# Neural-network predictions for possibly hypothetical materials

Within ML-r²SCAN+U, Bi2CoTlO6 (space group Cm) is found to have a bulk modulus of elasticity of 67 GPa.

C4H6N6S3 (space group C2/c) was studied in ML-r²SCAN+rVV10, where its bulk modulus of elasticity equals 14 GPa.

Within ML-r2SCAN, Hf3 Sc1 Ti2 (space group P-62m) is found to have a bulk modulus of elasticity of 93 GPa.

Within ML-r2SCAN, Ba3SrSn2O6 (space group P-3m1) is found to have a bulk modulus of elasticity of 60 GPa.